Learned estimates of DFT results for possibly hypothetical materials (not simulated directly)

- non-crystalline Si–B–O–N (31 at.% Si, 7.8 at.% B, 36.1 at.% O and 25.1 at.% N): ML-r²SCAN with HSE06's shift (remark: a learned potential made the glass; this method failed a lab check) predicted Tauc-plot optical bandgap 5.24 eV
- non-crystalline TiWTeSe (atomic ratio Ti:W:Te:Se = 15:8:66:11): ML-r²SCAN with HSE06's shift (remark: a learned potential made the glass; this method failed a lab check) predicted Tauc-plot optical bandgap 0.89 eV
- non-crystalline Si$_{21.5}$Mg$_{13.8}$B$_{3.1}$O$_{61.5}$: ML-r²SCAN with HSE06's shift (remark: a learned potential made the glass; this method failed a lab check) predicted Tauc-plot optical bandgap 6.24 eV
- non-crystalline B$_{26.9}$Si$_{7.5}$Mg$_{5.1}$O$_{60.5}$: ML-r²SCAN with HSE06's shift (remark: a learned potential made the glass; this method failed a lab check) predicted Tauc-plot optical bandgap 7.43 eV
- non-crystalline Si$_{23}$La$_{7.4}$Bi$_5$O$_{64.6}$: ML-r²SCAN with HSE06's shift (remark: a learned potential made the glass; this method failed a lab check) predicted Tauc-plot optical bandgap 5.06 eV
- amorphous Al49Co30Si21 oxide: ML-r²SCAN with HSE06's shift (remark: a learned potential made the glass; this method failed a lab check) predicted Tauc-plot optical bandgap 4.33 eV
- non-crystalline La$_{30.5}$Ba$_{11.9}$O$_{57.6}$: ML-r²SCAN with HSE06's shift (remark: a learned potential made the glass; this method failed a lab check) predicted Tauc-plot optical bandgap 4.49 eV
- non-crystalline Si$_{27.6}$Y$_{6.9}$O$_{65.5}$: ML-r²SCAN with HSE06's shift (remark: a learned potential made the glass; this method failed a lab check) predicted Tauc-plot optical bandgap 6.65 eV